Surrogate-model predictions

surrogate HSE06 run on polar orthorhombic HfO2, As in place of one Hf atom paired with a vacancy on the Hf site (remark: shallow levels aren't counted) finished: position of the -5/-7 level above the VBM = 5.44 eV
surrogate HSE06 run on 4H-SiC (P63mc), Y occupying one Si site and the Se-on-C substitution side by side finished: complex binding energy, Se_C(+2) + Y_Si(-1) → Se_C–Y_Si(+1) = 1.4 eV
surrogate HSE06 run on β-Ga2O3, Ga vacancy paired with an O interstitial finished: binding energy (positive if they attract) (between neutral defects) = 2.35 eV
surrogate r2SCAN run on WS2 (P63/mmc), Zr in interstitial configuration [+2], bulk 2H finished: energy barrier for diffusion (excluding formation) = 1.59 eV
ML-estimated HSE06 run on Hf0.5Zr0.5O2 in hafnia's polar orthorhombic form, with Hf and Zr in alternate (001) planes, first-neighbour pair formed by S on the O sublattice and Ga on the Zr sublattice finished: binding energy (Fermi level at the conduction band's bottom) = 0.85 eV
estimated HSE06 run on bixbyite Y2O3, Si_O-N_i pair finished: neutral complex dissociation energy = 3.13 eV
estimated r2SCAN run on wurtzite GaN, Nb on the Ga site paired with a Ga vacancy in charge state -1 finished: activation energy for migration = 2.64 eV
ML-predicted HSE06 run on ZB GaAs, Se on As's site next to Si on As's site finished: binding energy in the neutral charge state = 1.63 eV
ML-HSE06 run on wurtzite BeO (P63mc), C_O-Te_O complex finished: complex binding energy for total charge 0 = 1.91 eV
estimated r2SCAN run on TiO2 (P42/mnm), Fe migration by the interstitial mechanism, rutile, charge +3 finished: migration barrier = 1.31 eV
ML-predicted HSE06 run on alpha-Al2O3 (R-3c), Si on the Al sublattice and the K-on-Al substitution side by side finished: energy released by the reaction K_Al(-2) + Si_Al(-1) → K_Al–Si_Al(-3) = 0.07 eV
ML-HSE06 run on IGZO (InGaZnO4) (#10), vanadium in an interstitial position adjacent to a strontium atom occupying a zinc lattice site, chemically ordered alloy (remark: shallow levels aren't counted) finished: transition level above valence band (+2/+1) = 2.44 eV
ML-predicted DFT-HSE06 run on diamond cubic elemental silicon, interstitial vanadium atom next to a substitutional Pd atom (remark: shallow levels aren't counted) finished: (+/2+) CTL above the VBM = 0.04 eV
ML-estimated HSE06 run on β-Si3N4, gallium at a silicon site next to a vacant silicon site finished: fixed-charge binding energy for Ga_Si(-1) + v_Si(-4) → Ga_Si–v_Si(-5) = -1.81 eV
ML-predicted HSE06 run on cubic GaP, complex of a F_i interstitial and a Ni atom at an interstitial site finished: neutral-state association energy = 1.02 eV
estimated HSE06 run on diamond, extra O atom between lattice sites as a nearest neighbour of the S_C substitutional defect (remark: shallow levels aren't counted) finished: 0/-1 ionization level above the VBM = 4.59 eV
ML-predicted HSE06 run on rutile GeO2, Be in place of one Ge atom beside Be on the Ge site (remark: shallow levels aren't counted) finished: thermodynamic charge transition level (+1/0) from the valence band = 0.06 eV
ML-predicted r2SCAN run on ZrO2 (P42/nmc), +2 state of interstitial Pt atoms, tetragonal finished: kinetic barrier to long-range diffusion = 1.94 eV
ML-estimated HSE06 run on MgO (Fm-3m), P substituting for O and one Ga atom in place of a host Mg atom side by side (remark: shallow levels aren't counted) finished: energy of the +1/0 transition below the conduction band bottom = 4.41 eV
ML-predicted HSE06 run on zinc-blende ZnSe (F-43m), N_Se-Ni_i pair finished: charge-neutral pair binding energy = 1.89 eV
estimated HSE06 run on wurtzite AlN, O at an interstitial site in the first coordination shell of substitutional Ni on the Al site finished: complex binding energy, Ni_Al(0) + O_i(+1) → Ni_Al–O_i(+1) = 1 eV
estimated HSE06 run on zinc-blende InP (F-43m), nearest-neighbor pair of Mn substituting for In and Cl replacing a P atom finished: Fermi-level-dependent binding energy at the valence band's top = 0.4 eV
surrogate HSE06 run on wurtzite ZnO, nearest-neighbour pair of As on the O sublattice and the C-on-Zn substitution finished: stabilization energy of the pair in As_O(0) + C_Zn(+2) → As_O–C_Zn(+2) = 1.84 eV
estimated r2SCAN run on hexagonal La2O3, Co_i(+2) finished: rate-limiting migration barrier = 0.95 eV